Calculated results with some random noise added

approximate HSE06 gives the interstitial Ga atom [+3] in ZrSiO4 (I41/amd) (zircon-type) a migration barrier (along [0 0 1]) of 0.47 eV. approximate r2SCAN gives tellurium migration by the vacancy mechanism in SiC (F-43m) (3C, on Si's site, paired with a vacancy of Si, charge +1, unpaired electrons: 1) a long-range migration barrier (in all three dimensions) of 5.09 eV. approximate HSE06 predicts that Zr on interstitial sites [+1] in ZnSe (F-43m) (zinc-blende, unpaired electrons: 3) (remark: The search reached its limit of time before it had tried every likely hop, so a lower path is likelier than usual; If the spin changes on the way, to 1 unpaired electrons, the barrier in r2SCAN could be as low as 0.78 eV) has a kinetic barrier to long-range diffusion (in all three dimensions) of 1.84 eV.